{"formula": "LaY7Ag12Ir4", "sg": "I222", "xc": "ML-r²SCAN", "ε″ (interband, 1.5 eV)": 21.4}